Rough figures, taken from calculations and perturbed at random.

For the Ga–vacancy pair in Si, the association energy for neutral pair from neutral constituents (energy cost of separating the pair) at the approximate HSE06 level of theory is 1.68 eV.
The association energy for neutral pair from neutral constituents (energy cost of separating the pair) for a vacancy of Si next to interstitial H in 3C-SiC (F-43m) (remark: v_Si–H_i can rearrange into a lower defect; v_Si can rearrange into a lower defect), according to approximate HSE06, is 4.80 eV.
Approximate HSE06 + SOC predicts the conduction band offset ΔE_c (positive if lower in In₀.₁₈₇₅Al₀.₈₁₂₅As₀.₅P₀.₅) for In0.1875Al0.8125As0.5P0.5/Al0.1875Ga0.8125As on GaAs(001) to be about 0.08 eV.
According to approximate r2SCAN+rVV10 with HSE06 band edges, the conduction band offset ΔE_c (positive if lower in GdAlO₃) for F-43m InP(110) on Pnma GdAlO3(100) (remark: 4f levels left out) equals about -2.83 eV.
The approximate r2SCAN value of the ΔG_seg at grain boundaries for Cl in the Ni matrix (T = 750 K) is about -1.33 eV.
For diffusion of W-site Zn via W vacancies in W, approximate r2SCAN gives the activation energy of diffusion as 5.41 eV.
As for C on As's site next to O on As's site in zinc-blende AlAs (F-43m), the metastable trap depth E_c − E_t (0/-) with approximate HSE06 comes out at about 0.44 eV.
Modelling the junction between InAs and In₀.₈₁₂₅Al₀.₁₈₇₅As₀.₆₈₇₅P₀.₃₁₂₅ on InAs(001) with approximate HSE06 + SOC, one finds that the conduction band offset ΔE_c (positive if lower in InAs) is 0.6 eV.
Result for Ta incorporated on the Hf sublattice complexed with the H interstitial in ZrHfO₄ (Pc, ordered mixed crystal) (remark: some electrons of Ta_Hf–H_i(-5) may be the host's own; Ta_Hf–H_i(-5) may not be converged), approximate HSE06 level, metastable trap depth E_c − E_t (4-/5-): about 0.12 eV.
The table lists the approximate r2SCAN activation energy of diffusion for diffusion of Ni-site Ta via Ni vacancies in Ni as about 2.2 eV.
This section concerns Ag incorporated on the Zn sublattice complexed with Cl incorporated on the O sublattice in ZnO, whose trap level E_t − E_v (+/0) in approximate PBE0 is about 1.53 eV.
Applied to Zn in place of Al or Ga at the interface of AlN on GaN(0001) (2.85×10¹⁴ per cm²), approximate r2SCAN gives the site-energy difference ΔE (AlN interior − GaN interior) as 0.37 eV.
